Surrogate-model predictions for possibly hypothetical materials (not simulated directly):

We ran ML-r2SCAN meta-GGA on the (01-18) surface of ZrTi2C2 (R-3m) and found that its work function is 3.42 eV.

We ran ML-r2SCAN meta-GGA on Ni3O4Sr (Cmmm, #65) and found that its mean linear thermal expansion at 300 K is 11.2 ppm/K.

When the (11-21) surface of CaP2O6 (P-31m) (from the bulk band edges) is calculated with ML-r2SCAN meta-GGA, the ionization energy is 8.20 eV.

When a (1 1 1) slab of GaP (F-43m, #216) is calculated with an ML model of the study of adsorption in HSE06+D4 (starting from r2SCAN's structures), the adsorption energy of H by HSE06+D4 is -0.10 eV.

When a (0 1 0) slab of Cl2FP2RbZr2 (Cc, #9) is calculated with ML-r2SCAN+rVV10, the ionization energy is 4.64 eV.

When a (10-14) slab of GaO3Sc (R-3c, #167) is calculated with ML-r2SCAN+rVV10, the ionization energy is 6.99 eV.

We ran ML-r2SCAN+rVV10 on AsCoY2 (R3m, #160) and found that its predicted band gap is 0.00 eV.

We ran ML-HSE06 hybrid DFT on CrF5Mo (P2_1/c, #14) and found that its electronic permittivity is 2.40.